crystal, space group, system, theory, diffusion energy barrier [eV]
Cu3NbSe4, Pmn21, "Cu migration by the vacancy mechanism, charge: 1, path: the easiest", ML-r2SCAN on a learned potential's paths, 0.7
Y4Hf3O12, P-1, "Y diffusion via vacancies, ion charge: 3, path: the easiest", ML-r2SCAN on a learned potential's paths, 2.8
Al4SbP3, P-43m, "Al interstitial migration, ion charge: 3, path: the easiest", ML-HSE06 on a learned potential's paths, 1.0
O3Ga, Fm-3m, "O diffusion via vacancies, path: the easiest", ML-r2SCAN on a learned potential's paths, 0.7
Se2S, C2, "S migration by the interstitial mechanism, charge: 3, path: the easiest", ML-r2SCAN on a learned potential's paths, 0.5
SrMgZnGa2, I-4m2, "Sr interstitial migration, path: the easiest", ML-r2SCAN on a learned potential's paths, 0.5
Ba2TiS4, I4/mmm, "S diffusion via vacancies, ion charge: -2, path: the easiest", ML-r2SCAN+rVV10 on a learned potential's paths, 0.6
Zn4S3Se, P-43m, "Se interstitial migration, path: the easiest", ML-r2SCAN+rVV10 on a learned potential's paths, 0.5
CdGa2Te4, P-421m, "Cd migration by the interstitial mechanism, charge: 2, path: the easiest", ML-r2SCAN on a learned potential's paths, 0.5
Ru4TlSb9Te3, R3, "Ru diffusion via vacancies, path: the easiest", ML-r2SCAN on a learned potential's paths, 2.8
CeGd2Cu2HS2O3, P4_2nm, "O diffusion via vacancies, ion charge: -2, path: the easiest", ML-r2SCAN on a learned potential's paths, 1.1
Fr2BeCdHgSe4, R3m, "Se migration by the interstitial mechanism, path: the easiest", ML-HSE06 on a learned potential's paths, 0.4
GaP, P42/mnm, "P migration by the interstitial mechanism, charge: 3, path: the easiest", ML-r2SCAN on a learned potential's paths, 0.8
Pt2Ge, I4/mmm, "Pt interstitial migration, path: the easiest", ML-r2SCAN on a learned potential's paths, 1.0
Na2BiSbSe4, P2_1/m, "Bi diffusion via vacancies, ion charge: 1, path: the easiest", ML-r2SCAN on a learned potential's paths, 1.3
ScGa11Al4P16, I-42m, "Sc diffusion via vacancies, ion charge: 3, path: the easiest", ML-r2SCAN+rVV10 on a learned potential's paths, 1.8
MgAuGa2, P-3m1, "Au diffusion via vacancies, path: the easiest", ML-r2SCAN on a learned potential's paths, 1.3
BaUCuAs3, Cmcm, "U interstitial migration, ion charge: 3, path: the easiest", ML-r2SCAN on a learned potential's paths, 1.2
Mn2Ge, I4/mcm, "Mn diffusion via vacancies, path: the easiest", ML-r2SCAN on a learned potential's paths, 0.7
Ni2BiSe2, P6_3/mmc, "Ni diffusion via vacancies, path: the easiest", ML-r2SCAN+rVV10 on a learned potential's paths, 1.4
Ni3Si4, C2/m, "Ni diffusion via vacancies, path: the easiest", ML-r2SCAN on a learned potential's paths, 1.6
BaRa3Ge4O12, P-1, "O diffusion via vacancies, ion charge: -2, path: the easiest", ML-HSE06 on a learned potential's paths, 0.7
holmium vanadate, P2_1/c, "vanadium interstitial migration, ion charge: 2, path: the easiest", ML-r2SCAN+rVV10 on a learned potential's paths, 1.1
Ca2NiN2, C2/m, "N diffusion via vacancies, path: the easiest", ML-r2SCAN on a learned potential's paths, 1.6
NbAs3O8, Pc, "As diffusion via vacancies, ion charge: 1, path: the easiest", ML-r2SCAN on a learned potential's paths, 1.4
Sr2Ta6O15(TeO3)2, C2/m, "Sr interstitial migration, ion charge: 2, path: the easiest", ML-r2SCAN on a learned potential's paths, 4.1
Nb21S8, I4/m, "S diffusion via vacancies, path: the easiest", ML-r2SCAN on a learned potential's paths, 2.1
Li2FeSiS4, Pmn2_1, "Fe diffusion via vacancies, ion charge: 1, path: the easiest", ML-HSE06 on a learned potential's paths, 0.9
Y4C3, I-43d, "Y diffusion via vacancies, ion charge: 3, path: the easiest", ML-HSE06 on a learned potential's paths, 0.8
Sr4LaMg5, P4/mmm, "Mg interstitial migration, path: the easiest", ML-r2SCAN on a learned potential's paths, 0.3
ferric niobate, C2/m, "Fe diffusion via vacancies, ion charge: 3, path: the easiest", ML-HSE06 on a learned potential's paths, 1.5
CuInSe2, I-42d, "Cu migration by the vacancy mechanism, path: the easiest", ML-r2SCAN on a learned potential's paths, 1.1